Approximate values from a learned model (not first-principles results)

[ML-r2SCAN+rVV10] monoclinic C6H5ON2Cl (P21/c): average electron effective mass = 5.2 m_e
[ML-r2SCAN+rVV10] a-SiO2-Al2O3-Nb2O5 (molar ratio 86.4:7.4:6.2) (remark: a learned potential made the glass): material density = 2.50 g/cm^3
[ML-HSE06 + spin-orbit coupling] In0.5Al0.5As/In0.25Al0.75As on GaAs(001) (remark: this method failed a lab check): CBM of the second layer relative to the first layer = 0.07 eV
[ML-r²SCAN] cubic AuCs (Fm-3m), (111) surface plane: E_vac − E_VBM = 4.07 eV
[ML-r2SCAN+rVV10] P-3m1 TiSe2(0001) on P-3m1 CaMg2N2(0001) (remark: this method failed a lab check): W_sep = 0.74 J/m^2
[ML-r2SCAN+D3] a-Te51Si17As14Sb10Se8 (remark: a learned potential made the glass): form. energy = 0.00 eV/atom
[ML-r2SCAN+rVV10] single-layer GeS supported on Ta(100): Wad (unrelaxed) = 5.67 J/m^2
[ML-r2SCAN with HSE06 band edges] VP deposited on O-terminated diamond(111) (remark: this method failed a lab check): n-type SBH = 3.26 eV
[ML-r2SCAN+rVV10] amorphous Ge79Ca21 at 2.151 g/cm³ (remark: a learned potential made the glass): Young's modulus E = 69 GPa
[ML-r2SCAN+rVV10] a-Te54Sn36Ge10 (remark: a learned potential made the glass): Young's modulus E = 25.0 GPa
[ML-r²SCAN] triclinic C6H5N3O3 (P-1): high-frequency dielectric constant ε∞ = 3.14
[ML-r²SCAN] a-Ta2O5-Y2O3-ZnO-SiO2 (molar ratio 68.5:11.7:10.8:9) (remark: a learned potential made the glass): ε(0) = 17.6
[ML-r²SCAN] ringwoodite (Mg2SiO4): direction-averaged coefficient of linear thermal expansion (CLTE) at 300 K = 6.7 ppm/°C
[ML-r2SCAN+rVV10] triclinic Te3H7N5Se6 (P-1): formation energy per atom = -0.12 eV/atom
[ML-BEEF-vdW, on RPBE's structures] tetragonal Mg4Mn (I4/m), (001) surface plane: N adsorption energy (BEEF-vdW) = -0.85 eV
[ML-r2SCAN+rVV10 with HSE06 band edges] single-layer MoSi2N4 supported on Ti2CCl2 (remark: this method failed a lab check): n-type SBH = 1.36 eV
[ML-r2SCAN+rVV10] half-Heusler NiTiSb: formation energy per atom = -0.56 eV/atom
[ML-r2SCAN+rVV10 with HSE06 band edges] tetragonal InGaP2(100) [zincblende (110)] on an YOS(201) [Cmce] substrate: VBM of the film relative to the substrate = 0.19 eV
[ML-r2SCAN, quasi-harmonic to first order] trigonal SnSb2C2S (P-3m1): direction-averaged linear expansion coefficient αL(300 K) computed with the r2SCAN functional = 13.9 ppm/°C
[ML-r²SCAN] Hf2Cu deposited on GaSb(001): interfacial energy γ = 0.26 J/m^2
[ML-HSEsol] triclinic MgNdNa3Br8 (P-1): high-frequency dielectric constant ε∞ = 3.06
[ML-r²SCAN] SnAs2O6 (Cc): formation energy per atom = -1.35 eV/atom
[ML-r2SCANh] tetragonal ordered Zn0.5Cd0.5SiP2 (I-4): high-frequency dielectric constant ε∞ = 9.0
[ML-r2SCAN+rVV10] monoclinic GaAl13AsH8Cl (C2/c): effective mass of holes = 1.16 m_e
[ML-r2SCAN+rVV10 with HSE06 band edges] monoclinic BiCdAgTe3 (Cm), H in an interstitial position (H_i), at the chemical potential limit most favorable to the defect (remark: further charges may be stable): formation energy with the Fermi level at midgap = 1.50 eV
[ML-r²SCAN] a-HfO2–Ta2O5–GeO2 (75.7 mol% HfO2, 18.3 mol% Ta2O5, 5.9 mol% GeO2) (remark: a learned potential made the glass): ε(0) = 18.2
[ML-r2SCAN+rVV10 with HSE06 band edges] CuZn(110) on KTaO3(110) (cubic perovskite structure): n-type SBH = -0.34 eV
[ML-r²SCAN] monoclinic SrCa2Ti3O9 (P21): effective mass of holes = 2.98 m_e
[ML-r2SCAN on a learned potential's paths] Hf5Ir2Au (I4/mcm), Hf migration by the interstitial mechanism, path: the easiest: migration barrier Em = 0.64 eV
[ML-r²SCAN] monoclinic HfPt2Mg2 (C2/c): predicted band-gap energy = 0.00 eV
[ML-HSE06] Ba3SrAg2GeSe3S4 (P-1), (001) surface, from the bulk band edges: E_vac − E_VBM = 4.60 eV
[ML-HSE06] trigonal SiC (P3m1), Nb replacing Si (NbSi) (remark: further charges may be stable): charge-state transition level (+1/0) referenced to the VBM = 1.85 eV